Rough figures, taken from calculations and perturbed at random

diamond cubic Si (Fd-3m), S on Si's site next to interstitial N; approximate HSE06; donor level (0/+) above Ev: 1.2 eV
monoclinic HfO2 (P2_1/c), Ba–F defect pair (Ba_Hf–F_i); approximate HSE06 (remark: Ba_Hf–F_i can rearrange into a lower defect); transition level (3−/−) above Ev: 2.66 eV
alpha-quartz SiO2 (P3_221), N–N defect pair (N_O–N_O); approximate HSE06; double acceptor level (2−/−) above Ev: 5.08 eV
monoclinic ZrO2, Ca–Ca defect pair (Ca_Zr–Ca_Zr); approximate HSE06 (remark: the host may rearrange around Ca_Zr–Ca_Zr(+1); a lower state of Ca_Zr–Ca_Zr(+1) may be missing; the host may rearrange around Ca_Zr–Ca_Zr(0)); donor level (0/+) above Ev: 0.35 eV
hexagonal La2O3 (P-3m1), O vacancy; approximate HSE06; double donor level (+/2+) above Ev: 3.94 eV
HfSiO4 (I4_1/amd), B–P defect pair (B_Si–P_Si); approximate HSE06; double donor level (+/2+) above Ev: 0.43 eV
4H-SiC, Al–Mg defect pair (Al_Si–Mg_Si); approximate HSE06; triple acceptor level (3−/2−) above Ev: 2.06 eV
β-Ga2O3, Li–S defect pair (Li_Ga–S_O); approximate HSE06; transition level (2−/0) above Ev: 2.6 eV
c-In2O3, C–H defect pair (C_O–H_i); approximate HSE06; transition level (−/+) above Ev: 2.89 eV
α-Al2O3, Cl–La defect pair (Cl_O–La_Al); approximate HSE06; double donor level (+/2+) above Ev: 0.26 eV
rhombohedral LaAlO3 (R-3c), Ca–H defect pair (Ca_La–H_i); approximate HSE06; transition level (2−/0) above Ev: 4.51 eV
zircon (ZrSiO4), La–La defect pair (La_Zr–La_Zr); approximate HSE06; transition level (0/2+) above Ev: 0.89 eV
β-Si3N4, Hf–vacancy defect pair (Hf_Si–V_N); approximate HSE06; donor level (0/+) above Ev: 2.01 eV
cubic BN, Be–Mg defect pair (Be_B–Mg_B); approximate HSE06; acceptor ionization energy (−/0): 0.71 eV
InGaZnO4 (P2/m), F–N defect pair (F_O–N_O), an ordered alloy; approximate HSE06 (remark: F_O–N_O(+4) may not be converged); transition level (3+/4+) above Ev: 0.36 eV
wurtzite GaN, F–vacancy defect pair (F_N–V_Ga); approximate HSE06; donor level (0/+) above Ev: 1.23 eV
rutile GeO2 (P4_2/mnm), Ga-for-Ge substitution; approximate HSE06; acceptor ionization energy (−/0): 0.52 eV
zinc blende ZnSe, vacancy–H defect pair (V_Se–H_i); approximate HSE06; transition level (−/+) above Ev: 2.07 eV
ordered Hf0.5Zr0.5O2 (Pc), Ta–vacancy defect pair (Ta_Hf–V_Hf), an ordered alloy; approximate HSE06 (remark: Ta_Hf–v_Hf(-4) may not be converged); transition level (4−/3−) above Ev: 5.37 eV
wurtzite AlN (P6_3mc), B–Li defect pair (B_Al–Li_Al); approximate HSE06; acceptor ionization energy (−/0): 0.74 eV
wurtzite ZnO, Si–vacancy defect pair (Si_Zn–V_O); approximate HSE06 (remark: Si_Zn–v_O(+4) may not be converged); transition level (2+/4+) above Ev: 1.72 eV
cubic GaAs, N–vacancy defect pair (N_As–V_As); approximate HSE06 (remark: N_As–v_As can rearrange into a lower defect); transition level (−/+) above Ev: 0.82 eV
MgO (Fm-3m), B–Na defect pair (B_Mg–Na_Mg); approximate HSE06; acceptor ionization energy (−/0): 6.37 eV
2H-WS2 (P63/mmc), W vacancy; approximate HSE06; acceptor ionization energy (−/0): 0.57 eV